* Cu1 In3 Rh2 Y3 [#107]: ML-DFT (r2SCAN) free-carrier plasma frequency 3.79 eV
* Bi2 Mg2 Pd1 [#72]: ML-DFT (r2SCAN) free-carrier plasma frequency 4.01 eV
* Ba3Rh2Sn4 [C2/m]: ML-DFT (r2SCAN) free-carrier plasma frequency 2.51 eV
* Ni6GaTe2 [I4mm]: ML-DFT (r2SCAN) free-carrier plasma frequency 3.01 eV
* Ge8 Mg3 Sr4 [#3]: ML-DFT (r2SCAN) free-carrier plasma frequency 2.08 eV
* As2 Y1 Zr1 [#166]: ML-DFT (r2SCAN) free-carrier plasma frequency 4.69 eV
* La1 Sn4 [#139]: ML-DFT (r2SCAN) free-carrier plasma frequency 5.57 eV
* Ca1 Ga6 Y1 [#146]: ML-DFT (r2SCAN) free-carrier plasma frequency 4.25 eV
* Cu1 Ge2 Zr2 [#12]: ML-DFT (r2SCAN) free-carrier plasma frequency 3.00 eV
* Rh2 W1 Zn1 [#225]: ML-DFT (r2SCAN) free-carrier plasma frequency 3.75 eV
* In1 Sn2 Y1 [#139]: ML-DFT (r2SCAN) free-carrier plasma frequency 5.14 eV
* Cu2 S4 Si1 [#111]: ML-r2SCAN+rVV10 free-carrier plasma frequency 2.73 eV
* Ti13CuSbSeS14 [Imm2]: ML-DFT (r2SCAN) free-carrier plasma frequency 1.87 eV
* Cr1 Ge2 Li1 Rh5 Ru7 [#225]: ML-DFT (r2SCAN) free-carrier plasma frequency 4.59 eV
* Pd1 Ru1 Ta2 [#123]: ML-DFT (r2SCAN) free-carrier plasma frequency 5.96 eV
* Hf3 Ni1 P1 Si1 Ti3 [#35]: ML-DFT (r2SCAN) free-carrier plasma frequency 2.68 eV
* Ce2WC2 [P42/mnm]: ML-DFT (r2SCAN) r2SCAN plasma frequency 1.63 eV
* As2 K1 [#227]: ML-r2SCAN+rVV10, from the Fermi surface mean plasma energy ħω_p 4.89 eV
* Ca2 Sr3 Y5 Zr10 [#99]: ML-DFT (r2SCAN) free-carrier plasma frequency 2.03 eV
* Co1 Er2 Ge8 Hf3 Ir6 [#8]: ML-DFT (r2SCAN) free-carrier plasma frequency 2.58 eV
* Cu1 Ir1 Ni1 Sc1 [#17]: ML-DFT (r2SCAN) free-carrier plasma frequency 3.56 eV
* Er1 Ga1 Ir1 [#123]: ML-DFT (r2SCAN) free-carrier plasma frequency 4.47 eV
* LaSc5Zn8Pd2Rh4 [P-3]: ML-DFT (r2SCAN) free-carrier plasma frequency 3.24 eV
* Al3 Cu12 Ga1 [#123]: ML-DFT (r2SCAN) free-carrier plasma frequency 8.29 eV
* B4 Mn1 Zr1 [#55]: ML-DFT (r2SCAN) free-carrier plasma frequency 2.37 eV
* Bi1 Mg3 [#223]: ML-DFT (r2SCAN) free-carrier plasma frequency 5.54 eV
* La3 Ru1 Sr1 [#221]: ML-DFT (r2SCAN) free-carrier plasma frequency 2.96 eV
* Cu5 Ga1 O3 S1 [#139]: ML-r2SCAN+rVV10 free-carrier plasma frequency 1.12 eV
* Mo6 Sc5 Zr1 [#71]: ML-DFT (r2SCAN) free-carrier plasma frequency 4.09 eV
* Ca8 Ga3 Pd3 Y4 Zn6 [#8]: ML-DFT (r2SCAN) free-carrier plasma frequency 2.26 eV
* Al1 Sn6 Sr2 [#71]: ML-DFT (r2SCAN) free-carrier plasma frequency 4.08 eV
* Ba1 Ge1 In1 Ir1 [#129]: ML-DFT (r2SCAN) free-carrier plasma frequency 4.58 eV